ML estimates for known or invented materials:

[ML-r2SCAN+U] SrFeSi2O6 [Ama2, orthorhombic] (remark: without LO-TO splitting): highest optical phonon frequency at Γ = 1063 cm⁻¹
[ML-r2SCAN] palladium sulfide PdS2 [Pa-3, cubic] (remark: without LO-TO splitting): highest optical phonon frequency at Γ = 472 cm⁻¹
[ML-r2SCAN] Rh2Ge3S3 [R-3, rhombohedral] (remark: without LO-TO splitting): highest optical phonon frequency at Γ = 383 cm⁻¹
[ML-r2SCAN] magnesium indium hafnium oxide MgIn2HfO6 [R3, rhombohedral] (remark: without LO-TO splitting): highest optical phonon frequency at Γ = 663 cm⁻¹
[ML-r2SCAN] SrScTeO6 [P42mc, tetragonal] (remark: without LO-TO splitting): highest optical phonon frequency at Γ = 759 cm⁻¹
[ML-r2SCAN+U] copper beryllium oxide CuBe2O3 [P42/mmc, tetragonal] (remark: without LO-TO splitting): highest optical phonon frequency at Γ = 892 cm⁻¹
[ML-r2SCAN+U] Ni6BiAsIr3O16 [P42nm] (remark: without LO-TO splitting): highest optical phonon frequency at Γ = 726 cm⁻¹
[ML-r2SCANh] Rb2Na2SeS [P4mm] (remark: without LO-TO splitting): highest optical phonon frequency at Γ = 224 cm⁻¹
[ML-r2SCAN+U] Mo7PtBr8Cl24 [Pmmm, orthorhombic] (remark: without LO-TO splitting): highest optical phonon frequency at Γ = 392 cm⁻¹
[ML-r2SCAN] NaBO2 [R-3m, rhombohedral] (remark: without LO-TO splitting): highest optical phonon frequency at Γ = 1489 cm⁻¹
[ML-r2SCAN] Be9Ni9Ge4W2 [Pmmm, orthorhombic] (remark: without LO-TO splitting): highest optical phonon frequency at Γ = 602 cm⁻¹
[ML-r2SCAN] intermetallic Ta2Ti5 [Pbam, orthorhombic] (remark: without LO-TO splitting): highest optical phonon frequency at Γ = 268 cm⁻¹
[ML-HSE06] RaAl2O(BO3)2 [R32, rhombohedral] (remark: without LO-TO splitting): highest optical phonon frequency at Γ = 1324 cm⁻¹
[ML-r2SCAN] lithium gadolinium sulfide Li3GdS3 [P-31m, trigonal] (remark: without LO-TO splitting): highest optical phonon frequency at Γ = 418 cm⁻¹
[ML-r2SCAN] MgBe2N2 [P-3m1] (remark: without LO-TO splitting): highest optical phonon frequency at Γ = 826 cm⁻¹
[ML-r2SCAN] K2H7P3O9 [P-1, triclinic] (remark: without LO-TO splitting): highest optical phonon frequency at Γ = 3089 cm⁻¹
[ML-r2SCAN] KBiP4O12 [C2/c] (remark: without LO-TO splitting): highest optical phonon frequency at Γ = 1329 cm⁻¹
[ML-r2SCAN] CrInTe4Ir2 [Pmmm, orthorhombic] (remark: without LO-TO splitting): highest optical phonon frequency at Γ = 232 cm⁻¹
[ML-r2SCAN] Sr2La8ZrSi5O26 [P1, triclinic] (remark: without LO-TO splitting): highest optical phonon frequency at Γ = 965 cm⁻¹
[ML-r2SCAN+U] gallium vanadium oxide GaVO4 [P21, monoclinic] (remark: without LO-TO splitting): highest optical phonon frequency at Γ = 1028 cm⁻¹
[ML-r2SCAN] LiBePO4 [P31c, trigonal] (remark: without LO-TO splitting): highest optical phonon frequency at Γ = 1172 cm⁻¹
[ML-r2SCAN] francium magnesium hydride FrMgH3 [Cmcm, orthorhombic] (remark: without LO-TO splitting): highest optical phonon frequency at Γ = 1338 cm⁻¹
[ML-r2SCAN] calcium magnesium zinc oxide Ca2Mg3ZnO6 [P3121, trigonal] (remark: without LO-TO splitting): highest optical phonon frequency at Γ = 631 cm⁻¹
[ML-r2SCAN] holmium uranium oxide Ho6UO12 [R-3, rhombohedral] (remark: without LO-TO splitting): highest optical phonon frequency at Γ = 731 cm⁻¹
[ML-r2SCAN+U] Cs2MnTi2O6Br2 [P21] (remark: without LO-TO splitting): highest optical phonon frequency at Γ = 900 cm⁻¹
[ML-r2SCAN+U] radium iron tantalum oxide Ra4FeTaO8 [Cmmm, orthorhombic] (remark: without LO-TO splitting): highest optical phonon frequency at Γ = 733 cm⁻¹
[ML-r2SCAN] SmNS3 [Pna21, orthorhombic] (remark: without LO-TO splitting): highest optical phonon frequency at Γ = 1029 cm⁻¹
[ML-r2SCAN] K(HF)(H2TaO4) [P21/c, monoclinic] (remark: without LO-TO splitting): highest optical phonon frequency at Γ = 3461 cm⁻¹
[ML-r2SCAN+rVV10] Mg3ZnSc8Se16 [R3m] (remark: without LO-TO splitting): highest optical phonon frequency at Γ = 324 cm⁻¹
[ML-r2SCAN+U] radium molybdenum oxide Ra3Mo2O9 [Cm, monoclinic] (remark: without LO-TO splitting): highest optical phonon frequency at Γ = 862 cm⁻¹
[ML-r2SCAN] yttrium manganese boride YMn4B [P6/mmm, hexagonal] (remark: without LO-TO splitting): highest optical phonon frequency at Γ = 528 cm⁻¹
[ML-r2SCAN] scandium niobium silicide Sc2Nb5Si5 [P3221, trigonal] (remark: without LO-TO splitting): highest optical phonon frequency at Γ = 436 cm⁻¹